Estimated by a model fitted to DFT

When Be on Hf's site next to a vacancy of Hf in monoclinic HfO2 (P21/c) is calculated with surrogate HSE06, the pairing energy (Be_Hf^0 + V_Hf^0 -> (Be_Hf-V_Hf)^0, isolated defects minus complex) is 1.62 eV.